crystal; space group; theory; result
BaB; P-4m2, tetragonal; ML-r²SCAN, quasi-harmonic to first order; mean linear thermal expansion coefficient at 300 K from r2SCAN 16.6 ppm/°C
Cs3Bi4; Immm, orthorhombic; ML-r²SCAN; average linear thermal expansion coefficient at 300 K 29.0 ppm/°C